ML estimates:

Q: What does ML-r2SCAN with HSE06's shift give for amorphous Se-Te-Ge-P (38 at.% Te, 12 at.% Ge and 10 at.% P, balance Se) (remark: a learned potential made the glass; this method failed a lab check)?
A: The predicted optical band gap Eg from the Tauc plot is 0.97 eV.

Task: estimate the ML-r2SCAN with HSE06's shift result for amorphous Ge-Se-Te (18 at.% Se and 17 at.% Te, balance Ge) (remark: a learned potential made the glass; this method failed a lab check).
Answer: predicted optical band gap Eg from the Tauc plot 0.41 eV

Task: estimate the ML-r2SCAN with HSE06's shift result for amorphous Ti45Si40Al15 oxynitride with 18% N (remark: a learned potential made the glass; this method failed a lab check).
Answer: predicted optical band gap Eg from the Tauc plot 3.75 eV

Task: estimate the ML-r2SCAN with HSE06's shift result for amorphous Si78Al22 oxynitride with 50% N (remark: a learned potential made the glass; this method failed a lab check).
Answer: predicted optical band gap Eg from the Tauc plot 5.20 eV

Q: What does ML-r2SCAN with HSE06's shift give for amorphous As36Ge29Te35 (remark: a learned potential made the glass; this method failed a lab check)?
A: The predicted optical band gap Eg from the Tauc plot is 0.56 eV.

Task: estimate the ML-r2SCAN with HSE06's shift result for amorphous Se-Ge-Sb (26 at.% Ge and 25 at.% Sb, balance Se) (remark: a learned potential made the glass; this method failed a lab check).
Answer: predicted optical band gap Eg from the Tauc plot 0.85 eV

Q: What does ML-r2SCAN with HSE06's shift give for amorphous Sr₁₄.₉Si₁₁Zr₉.₂Al₈.₈O₃₁.₄N₂₄.₇ (remark: a learned potential made the glass; this method failed a lab check)?
A: The predicted optical band gap Eg from the Tauc plot is 3.71 eV.

Q: What does ML-r2SCAN with HSE06's shift give for amorphous Al26Nb74 (remark: a learned potential made the glass; this method failed a lab check)?
A: The predicted optical band gap Eg from the Tauc plot is 2.80 eV.

Q: What does ML-r2SCAN with HSE06's shift give for amorphous Zr80Si16Ti4 oxide (remark: a learned potential made the glass; this method failed a lab check)?
A: The predicted optical band gap Eg from the Tauc plot is 4.87 eV.

Task: estimate the ML-r2SCAN with HSE06's shift result for amorphous Ge-Te-Se (31 at.% Te and 20 at.% Se, balance Ge) (remark: a learned potential made the glass; this method failed a lab check).
Answer: predicted optical band gap Eg from the Tauc plot 0.48 eV

Q: What does ML-r2SCAN with HSE06's shift give for amorphous Sc51Al49 oxide (remark: a learned potential made the glass; this method failed a lab check)?
A: The predicted optical band gap Eg from the Tauc plot is 5.70 eV.

Task: estimate the ML-r2SCAN with HSE06's shift result for amorphous Ge-Se-Sb (32 at.% Se and 23 at.% Sb, balance Ge) (remark: a learned potential made the glass; this method failed a lab check).
Answer: predicted optical band gap Eg from the Tauc plot 0.43 eV

Task: estimate the ML-r2SCAN with HSE06's shift result for amorphous Hf57B43 oxide (remark: a learned potential made the glass; this method failed a lab check).
Answer: predicted optical band gap Eg from the Tauc plot 5.83 eV

Q: What does ML-r2SCAN with HSE06's shift give for amorphous Si-La-P-O (cation ratio Si:La:P = 52:31:17) (remark: a learned potential made the glass; this method failed a lab check)?
A: The predicted optical band gap Eg from the Tauc plot is 6.68 eV.

Task: estimate the ML-r2SCAN with HSE06's shift result for amorphous Se-Ge-In (25 at.% Ge and 12 at.% In, balance Se) (remark: a learned potential made the glass; this method failed a lab check).
Answer: predicted optical band gap Eg from the Tauc plot 1.48 eV

Q: What does ML-r2SCAN with HSE06's shift give for amorphous Si₃₁.₈Sc₂.₈O₆₀.₉N₄.₆ (remark: a learned potential made the glass; this method failed a lab check)?
A: The predicted optical band gap Eg from the Tauc plot is 6.02 eV.